Every entry in this file is a machine-learned estimate of what the listed functional would return, not a calculated or measured result. Some random noise has been added.

The segregation energy per dopant atom for the Ga-on-Si substitution sitting between the TiGe2 film and the SiGe(001) surface (remark: an idealized interface), according to ML-predicted r2SCAN, is -0.5 eV.
The work of adhesion (energy per area to part the interface into relaxed surfaces, leaving the impurity where the energy is lower) that ML-predicted r2SCAN assigns to the Mo(110)/TaN-ended ε-Fe2N-type Ta2N(11-21) stack with Mg at a coverage of 0.81 ML between the layers (remark: not checked against measurements) is about 2.5 J/m2.
For a layer of Pb(111) on a substrate of B-ended VB2(0001) (aluminium diboride structure) with B at 8.6 atoms per nm² sandwiched between them (remark: not checked against measurements), the relaxed work of separation (impurity left on the energetically preferred surface) at the ML-predicted r2SCAN level of theory is about 0.7 J/m².
According to ML-predicted r2SCAN, the segregation energy (dopant energy at the best interface site minus that inside the semiconductor) for an interstitial Cr atom located at the Si(001)/NbNi3 boundary (remark: an idealized interface) equals -1.4 eV.
Going by ML-predicted r2SCAN, the work of separation (relaxed separated slabs minus the joined interface, per unit area, with the impurity on its preferred side) for tetragonal zirconia-type ZrO2(101) covered first with C at an areal density of 13.2 nm^-2 and then with Os(0001) (remark: not checked against measurements) should be 0.8 J/m².
In the ML-predicted HSE06 description of the nearest-neighbour pair of the Nb-on-Ge substitution and the Zn interstitial in SiGe, ordered as zinc blende (the real alloy is random), the pair binding strength (energy by which the neutral pair lies below its separate neutral constituents) is 1.7 eV.
Result for the Zn-on-Si substitution at the interface of Si(001) with an overlayer of Hf (hcp) (remark: an idealized interface), ML-predicted r2SCAN level, interfacial dopant segregation energy: -2.3 eV.
Turning to the Au(111)-on-Ti-ended tetragonal perovskite-type PbTiO3(100) interface carrying an amount of N equivalent to 0.44 ML (remark: not checked against measurements), the ML-predicted r2SCAN relaxed adhesion energy (work per area to split the interface, minimized over which surface keeps the impurity) amounts to 0.1 J/m².
What does ML-predicted r2SCAN give for the dopant segregation energy (positive if the dopant prefers the semiconductor interior to every interface site) of substitutional Be in the interfacial region of Be/SiGe(001) (remark: an idealized interface)? -0.5 eV.
With exchange and correlation described by ML-predicted r2SCAN+rVV10, the relaxed film-substrate work of separation for Pt(111)/PtCoO2(01-12) (delafossite structure) with 5.8e14 atoms/cm² of Ti between film and substrate (remark: this method has passed no lab check, and failed one on pairs that react) is 2.88 J/m².
ML-predicted r2SCAN puts the film-substrate work of separation (including relaxation, with the impurity remaining on the surface where it is more stable) for Pd(001) on TiN(001) (rock salt structure) with Ti at a coverage of 0.89 ML between them (remark: not checked against measurements) at 3.3 J/m².
For the best-site segregation energy of a single Al interstitial sitting between the Zn (hcp) film and the Si(110) surface (remark: an idealized interface), ML-predicted r2SCAN yields about -2.2 eV.
Applied to an interface between amorphous SiO2 and SiGe3(001) containing one Na atom in an interstitial position (remark: an idealized interface; a learned potential made the glass), ML-predicted r2SCAN gives the interfacial segregation energy as -3.26 eV.
Estimated neutral-state binding energy for an interstitial Li atom directly beside a substitutional Hf atom in germanium (ML-predicted HSE06): 0.53 eV.
